## monoclinic AgLaMgSe₃ [P2₁/m, No. 11]
ML-r²SCAN results
effective mass of electrons: 0.55 m₀

## rhombohedral ordered Ga₀.₅Al₀.₅Te₀.₅S₀.₅ [R3m, No. 160]
ML-r2SCAN, without spin-orbit coupling, over all directions results
effective mass of electrons: 0.42 m₀

## monoclinic CaLaMgNbO₆ [Pc, No. 7]
ML-r²SCAN results
effective mass of electrons: 3.2 m₀

## orthorhombic Ag₂AlBi₃Sb₂Se₁₀ [Pna2₁, No. 33]
ML-r2SCAN+rVV10 results
effective mass of electrons: 0.46 m₀

## triclinic Ge₉H₆N₃S₇Tb [P1̄, No. 2]
ML-r2SCAN+rVV10 results
effective mass of electrons: 1.18 m₀

## triclinic C₁₆H₂₆B₂N₂O₈ [P1, No. 1]
ML-r2SCAN+rVV10 results
effective mass of electrons: 7.6 m₀

## orthorhombic LiSe₂Y [Pnma, No. 62]
ML-r2SCAN+rVV10 results
effective mass of electrons: 0.69 m₀

## monoclinic BrCu₂H₃O₃ [P2₁/m, No. 11]
ML-r2SCAN+rVV10 results
effective mass of electrons: 6.4 m₀

## monoclinic BiS₆Y₃ [P2₁/m, No. 11]
ML-r2SCAN+rVV10 results
effective mass of electrons: 1.21 m₀

## orthorhombic AsMgPSn [I2₁2₁2₁, No. 24]
ML-r2SCAN+rVV10 results
effective mass of electrons: 0.138 m₀

## monoclinic Ce₂S₆ScTl₃ [C2/m, No. 12]
ML-r2SCAN+rVV10 results
effective mass of electrons: 3.7 m₀

## monoclinic AcAl₃Ba₄O₁₂ [C2/m, No. 12]
ML-r²SCAN results
effective mass of electrons: 2.50 m₀

## TlVIn4Fe2S8 [P-1]
ML-r2SCAN+rVV10 results
effective mass of electrons: 6.7 m₀

## Lu2In3P5 [Cmc21]
ML-r2SCAN+rVV10 results
effective mass of electrons: 0.45 m₀

## triclinic Mo₄O₁₅Pr₂ [P1̄, No. 2]
ML-r²SCAN results
effective mass of electrons: 10.4 m₀

## orthorhombic ordered LiMg₀.₅Zn₀.₅CrF₅ [Ibca, No. 73]
ML-r2SCAN+U results
effective mass of electrons: 2.8 m₀

## C5H6ClLi3 [P21/c]
ML-r2SCAN+rVV10 results
effective mass of electrons: 2.02 m₀

## orthorhombic AlBr₁₆CrK₅Rb₅ [Amm2, No. 38]
ML-r2SCAN+U+rVV10 results
effective mass of electrons: 16.5 m₀

## monoclinic HfPbS₄Tl₂ [C2/c, No. 15]
ML-r2SCAN+rVV10 results
effective mass of electrons: 0.32 m₀

## monoclinic GeLi₂PbS₂Se₂ [C2, No. 5]
ML-r²SCAN results
effective mass of electrons: 0.48 m₀

## Rb3La3NpS8 [R-3m]
ML-r2SCAN+rVV10 results
effective mass of electrons: 5.9 m₀

## rhombohedral BaBe₃O₁₄Sr₂Ti₄ [R3̄m, No. 166]
ML-r²SCAN results
effective mass of electrons: 1.20 m₀

## monoclinic Br₃NdSc [C2/m, No. 12]
ML-r2SCAN+rVV10 results
effective mass of electrons: 2.31 m₀

## Sr2B2N3I [P21]
ML-r2SCAN+rVV10 results
effective mass of electrons: 0.47 m₀